Machine-learning estimates, not calculations

trigonal barium antimonate (10-12) on tetragonal CaGeN2(001) / ML-predicted r2SCAN+rVV10 / work of separation (WoS): 2.2 J m-2
tetragonal CdZnTe2(001) [zincblende (100)] on tetragonal potassium azide (001) / ML-predicted r2SCAN+rVV10 / work of separation (WoS): 0.39 J m-2